Estimates for ideal, clean interfaces

With estimated r2SCAN+rVV10, we obtain for Pm-3n V3Sn(100) on R-3m MgCN2(01-12) (remark: this method failed a lab check: work of separation) a work of separation of 1.21 J/m2.
Calculations on cubic MgAu(110) with a C49 ZrSi₂(021) overlayer with estimated r2SCAN+rVV10 yield a work of separation of 1.9 J/m2.
With estimated r2SCAN+rVV10, we obtain for trigonal CaMg₂As₂(10-11) with a cubic AuZn(111) overlayer (remark: this method failed a lab check: work of separation) a work of separation of 1.36 J/m2.
With estimated r2SCAN+rVV10, we obtain for orthorhombic V₃B₄(110) with a hexagonal C(0001) overlayer a work of separation of 0.42 J/m2.
With estimated r2SCAN+rVV10, we obtain for tetragonal ZnGeAs₂(100) with a cubic Ba₃SnO(100) overlayer (remark: this method failed a lab check: work of separation) a work of separation of 1.74 J/m2.
Calculations on Pnma MoO3(100) on Cmcm BaPdS2(110) with estimated r2SCAN+rVV10 yield a work of separation of 0.58 J/m2.
Calculations on rhombohedral CaGa₂As₂(10-14) with a tetragonal CuAl₂(110) overlayer with estimated r2SCAN+rVV10 (remark: this method failed a lab check: work of separation) yield a work of separation of 1.35 J/m2.
With estimated r2SCAN+rVV10, we obtain for cubic ZnS(110) with a B2 TiTc(100) overlayer (remark: this method failed a lab check: work of separation) a work of separation of 2.3 J/m2.